# Properties predicted by machine learning for real and hypothetical materials (not first-principles results)

Within ML-HSE06, TiZr2O6 in P21/c is found to have an estimated least direct gap of 4.8 eV. Within ML-r²SCAN, SnTi3N in Cmcm is found to have a bulk over shear modulus of 2.1. Within ML-r²SCAN+rVV10 shifted to the HSE06 gap, C16H30ScTe6 in P-1 is found to have an onset of direct absorption at 10 per μm of 1.9 eV. Cr3CSn in Cmcm was studied in ML-r²SCAN, where its reflectance (450 nm) equals 45 %. PdCs2F6 in P42/mnm was studied in ML-r²SCAN + spin-orbit coupling, where its valence spin splitting coefficient α equals 0.000 eV Å. Within ML-r²SCAN+rVV10, the W(110)/C40-type TaSi2(0001) interface is found to have a spacing of 2.2 Å. Within ML-r²SCAN, La2RuTl3As4 in C2/m is found to have a net magnetic moment of 0.00 μB/atom. K2CsBS3 in Pnma was studied in ML-r²SCAN shifted to the HSE06 gap, where its refractive index at 589 nm (along c) equals 1.9.